ML estimates for materials that may not exist (not simulated directly):

RaLa4TiMn3O15 in P4mm by ML-HSE06 hybrid DFT -> reflectance R (hν < Eg) 0.175
MgTiAlGa4P3O18 in P-1 by ML-HSE06 hybrid DFT -> reflectance R (hν < Eg) 0.077
CoO8P2Sr in R-3, no. 148 by ML-r2SCAN+U and HSE06 -> reflectance R (hν < Eg) 0.123
HoS3Y in Pnma, no. 62 by ML-HSE06 hybrid DFT -> reflectance R (hν < Eg) 0.190
magnesium orthostannate in Pnma, no. 62 by ML-r2SCAN meta-GGA -> reflectance R (hν < Eg) 0.086
As6Cu3N2Si4Zn in P21, no. 4 by ML-r2SCAN meta-GGA -> reflectance R (hν < Eg) 0.336
La2Mo2O7 in Pnnm by ML-HSE06 hybrid DFT -> reflectance R (hν < Eg) 0.171
Al7S10 in R32, no. 155 by ML-r2SCAN and r2SCAN+rVV10 -> reflectance R (hν < Eg) 0.127